Estimates, from a fitted model

Similarly, the ML-estimated formation enthalpy of Li₄ReNO₄ (space group I4₁/a) is -1.8 eV/atom.

Similarly, the ML-estimated formation enthalpy of AgNi is 0.13 eV/atom.

Similarly, the ML-estimated formation enthalpy of ZnSbCl5 is -1.1 eV/atom.

Similarly, the ML-estimated formation enthalpy of Cd3N2 is 0.30 eV/atom.

Similarly, the ML-estimated formation enthalpy of Sc₂Ge₂Ni₅ is -0.64 eV/atom.

Similarly, the ML-estimated formation enthalpy of Rb₂NaCeCl₆ is -2.4 eV/atom.

Similarly, the ML-estimated formation enthalpy of Fe₀.₉₇Pd₀.₀₃S₁.₃₃ is -0.55 eV/atom.

Similarly, the ML-estimated formation enthalpy of HfAl0.71Cd2.29 is -0.20 eV/atom.

Similarly, the ML-estimated formation enthalpy of NdRe₃S₁₂H₁₂N₄ is -0.48 eV/atom.